These calculated values have been blurred a little, so none is exact.

Note that the approximate DFT-r2SCAN migration barrier (in all three dimensions) for cadmium-vacancy-assisted migration of cadmium-site silicon in zinc-blende cadmium(II) telluride (q=0) is 2.04 eV.
The short answer is that the approximate DFT-HSE06 migration barrier (in all three dimensions) for interstitial indium diffusion in diamond-cubic carbon (q=+1) (remark: In r2SCAN a form with the displaced host atom further from the guest, or the host further rearranged, lies up to 0.6 eV below the lowest compact form; At the highest saddle the closed shell isn't the lowest electronic state; If the spin changes on the way, to 2 unpaired electrons, the barrier in r2SCAN could be as low as 4.68 eV; If the spin changes on the way, to 2 unpaired electrons, the barrier in HSE06 could be as low as 4.81 eV) is 5.24 eV.
According to approximate DFT-r2SCAN, the migration barrier (along [0 1 0]) for C migration by the interstitial mechanism in Ga2O3 (C2/m, β-phase, charge +4) equals about 1.77 eV.
Next is niobium-vacancy-assisted migration of niobium-site tin in bcc niobium metal, where approximate DFT-r2SCAN puts the migration barrier (in all three dimensions) at 0.5 eV.
When interstitial hydrogen diffusion in monoclinic zirconium oxide (q=+1) is treated with approximate DFT-HSE06, the migration barrier (within the (1 0 0) plane) is about 0.64 eV.
The approximate DFT-r2SCAN value of the migration barrier (within the (0 0 1) plane) for N migration by the interstitial mechanism in WS2 (P63/mmc, bulk 2H, charge 0, unpaired electrons: 1) is 2.6 eV.
The approximate DFT-HSE06 migration barrier (in all three dimensions) for silicon-vacancy-assisted migration of silicon-site bismuth in diamond-cubic elemental silicon (q=+1) (remark: r2SCAN's barrier changed by -0.30 eV from the smaller supercell to the larger, so it may not be converged in the cell's size; In r2SCAN, at the lowest form, the triplet lies only +0.11 eV from the closed shell before it relaxes, and it has a path only in the smaller cell) is about 1.47 eV.
The approximate DFT-r2SCAN number for the migration barrier (within the (0 0 1) plane) of interstitial platinum diffusion in wurtzite zinc(II) oxide (q=0) is 1.25 eV.
Approximate DFT-HSE06 puts the migration barrier (within the (0 0 1) plane) for interstitial ruthenium diffusion in ordered zinc-blende InGaAs₂ (q=+2) (remark: At the highest saddle the closed shell isn't the lowest electronic state; If the spin changes on the way, to 2 unpaired electrons, the barrier in r2SCAN could be as low as 0.74 eV; If the spin changes on the way, to 2 unpaired electrons, the barrier in HSE06 could be as low as 0.81 eV) at 0.52 eV.
For silver-vacancy-assisted migration of silver-site molybdenum in fcc elemental silver, the approximate DFT-r2SCAN migration barrier (in all three dimensions) is about 0.7 eV.
For interstitial molybdenum diffusion in wurtzite beryllia (q=+2, unpaired electrons: 2), the approximate DFT-r2SCAN migration barrier (within the (0 0 1) plane) is about 1.28 eV.
Here the migration barrier (in all three dimensions) for interstitial nickel diffusion in zinc-blende boron nitride (q=0) is given by approximate DFT-r2SCAN as about 1.26 eV.
For interstitial sodium diffusion in zircon-type hafnium orthosilicate (q=+1), the approximate DFT-HSE06 migration barrier (along [0 0 1]) is 0.33 eV.
The approximate DFT-HSE06 number for the migration barrier (in all three dimensions) of Al migration by the interstitial mechanism in GaAs (F-43m, zinc-blende, charge +1) is 2.1 eV.
